Machine-learning estimates, not calculations

| compound | theory | remark | W<sub>sep</sub> [J/m^2] |
|---|---|---|---|
| ZrOS(100)/Sr<sub>2</sub>Ge(001) stack | surrogate r2SCAN+rVV10 | - | 1.72 |
| I4/mmm In(101) on Pnma NiSi(001) | surrogate r2SCAN+rVV10 | - | 1.67 |
| Fd-3m PrPt2(100) on Cmcm DyCl3(001) | surrogate r2SCAN+rVV10 | this method failed a lab check: work of separation | 1.29 |
| Sr(001) on Si3N4(0001) (α-silicon nitride structure) | surrogate r2SCAN+rVV10 | this method failed its lab check | 1.82 |
| SrTiN<sub>2</sub>(001)/Ba<sub>3</sub>Nb<sub>2</sub>O<sub>8</sub>(01-12) stack | surrogate r2SCAN+rVV10 | - | 0.78 |
| VTc(111)/V<sub>2</sub>AlC(0001) stack | surrogate r2SCAN+rVV10 | - | 4.99 |
| LaPd<sub>3</sub>(111)/Cs(110) stack | surrogate r2SCAN+rVV10 | - | 0.84 |
| Cmcm ZrSi2(001) on Fm-3m Ag(110) | surrogate r2SCAN+rVV10 | - | 1.98 |
| CuPd(110) bonded to TiAl-ended Ti<sub>3</sub>AlC(111) | surrogate r2SCAN+rVV10 | this method has passed no lab check, and failed one on pairs that react | 4.4 |
| Fm-3m TiC(100) on Fm-3m Cs2GeF6(110) | surrogate r2SCAN+rVV10 | this method failed a lab check: work of separation | 0.45 |
| TiN(100)/cubic ZrO<sub>2</sub>(111) stack | surrogate r2SCAN+rVV10 | this method failed a lab check: work of separation | 1.55 |
| Al(111)/ZnTe(111)A stack | surrogate r2SCAN+rVV10 | this method failed a lab check: work of separation | 0.6 |
| Pm-3n V3Ge(110) on I4/mmm Ca4As2O(001) | surrogate r2SCAN+rVV10 | this method failed a lab check: work of separation | 1.63 |
| CdSnAs<sub>2</sub>(110)/TaRuSb(110) stack | surrogate r2SCAN+rVV10 | - | 2.24 |
| AuSn(10-11)/SrNb<sub>4</sub>O<sub>6</sub>(001) stack | surrogate r2SCAN+rVV10 | - | 1.21 |
| Ca(100)/ZrTe(11-20) stack | surrogate r2SCAN+rVV10 | - | 1.35 |
| CaCN<sub>2</sub>(01-12)/KCuO<sub>2</sub>(110) stack | surrogate r2SCAN+rVV10 | - | 0.42 |
| CuCrO<sub>2</sub>(1-102)/ScAlN<sub>2</sub>(100) [wurtzite (11-20)] stack | surrogate r2SCAN+rVV10 | - | 1.52 |
| P63/mcm Hf5Ge3(0001) on R-3m RbHoO2(10-14) | surrogate r2SCAN+rVV10 | this method failed a lab check: work of separation | 1.68 |
| IrGe(101)/Ag<sub>2</sub>O<sub>3</sub>(110) stack | surrogate r2SCAN+rVV10 | this method failed a lab check: work of separation | 3.82 |
| NbP(103)/Ca<sub>3</sub>SiO(100) stack | surrogate r2SCAN+rVV10 | this method failed a lab check: work of separation | 1.35 |
| Hf<sub>5</sub>Te<sub>4</sub>(100)/Bi<sub>2</sub>GeTe<sub>4</sub>(0001) stack | surrogate r2SCAN+rVV10 | this method failed a lab check: work of separation | 0.38 |
| Fm-3m NiSi2(111) on R-3m Bi2Te2S(0001) | surrogate r2SCAN+rVV10 | this method failed a lab check: work of separation | 0.42 |
| YIr<sub>2</sub>(100)/TiPtGe(100) stack | surrogate r2SCAN+rVV10 | this method failed a lab check: work of separation | 3.5 |
| TbAs(100)/RuO<sub>2</sub>(100) stack | surrogate r2SCAN+rVV10 | - | 2.1 |
| RbYS<sub>2</sub>(10-14)/AlPO<sub>4</sub>(10-10) stack | surrogate r2SCAN+rVV10 | - | 0.48 |
| ScAl<sub>3</sub>(110)/CrO<sub>2</sub>(110) stack | surrogate r2SCAN+rVV10 | - | 3.62 |
| LaMg(111)/SiO<sub>2</sub>(100) (I-42d) stack | surrogate r2SCAN+rVV10 | this method failed a lab check: work of separation | 2.8 |
| Ga(111)/In(101) stack | surrogate r2SCAN+rVV10 | - | 1.21 |
| HfGe<sub>2</sub>(010)/PtGe(001) stack | surrogate r2SCAN+rVV10 | - | 2.45 |
| ZrTe<sub>3</sub>(001)/TaSi<sub>2</sub>(10-10) stack | surrogate r2SCAN+rVV10 | - | 1.42 |
| Sr(001) bonded to C49-structured TiSi<sub>2</sub>(010) | surrogate r2SCAN+rVV10 | this method has passed no lab check, and failed one on pairs that react | 1.67 |